Machine-learning estimates for known or invented materials

Task: estimate the ML-r2SCAN result for a neutral Mn vacancy defect (Vac_Mn) in tetragonal Al2GaMn [#136] (Mn-rich).
Answer: defect formation energy 2.04 eV

Q: What does ML-r2SCAN+rVV10 give for tetragonal PdMo2Tl4La2I14 [#99]?
A: The predicted energy band gap is 0.85 eV.

Q: What does ML-HSE06 give for a H interstitial (H_i) in zinc rhodium oxide spinel (remark: further charges may be stable)?
A: The (0/-) charge transition level above the VBM is 2.46 eV.

Q: What does ML-r2SCAN+rVV10 give for orthorhombic SnAgAsS4 [#74] (temperature: 300)?
A: The average lattice thermal conductivity κ_L at room temperature without isotope scattering (Boltzmann transport equation, r2SCAN) is 1.21 W/m·K.